Estimates for ideal, clean interfaces

crystal	method	remark	interface separation energy [J m⁻²]
Ar(111) [Fm-3m] on top of GaN(111)A [F-43m]	estimated r2SCAN+rVV10	-	0.22
ZrB12(100) [Fm-3m] on top of WO3(001) [P4/nmm]	estimated r2SCAN+rVV10	this method failed a lab check: work of separation	1.55
Ti(0001) [P63/mmc] on top of Ba2PbO4(001) [I4/mmm]	estimated r2SCAN+rVV10	this method failed a lab check: work of separation	4.11
HoHg(100) [Pm-3m] on top of CaTiO3(100) [Pnma]	estimated r2SCAN+rVV10	this method failed a lab check: work of separation	2.44
Cmcm NbB(111) on Im-3m Li(110)	estimated r2SCAN+rVV10	-	2.17
Ag2SiS3(001) [P21/c] on top of Na2PtO2(010) [Immm]	estimated r2SCAN+rVV10	-	0.68
Pt3Ge(101) [I4/mcm] on top of Tm2O2S(0001) [P-3m1]	estimated r2SCAN+rVV10	this method failed a lab check: work of separation	1.35
Nb5Se4(110) [I4/m] on top of CuI(11-20) [P63mc]	estimated r2SCAN+rVV10	this method failed a lab check: work of separation	0.42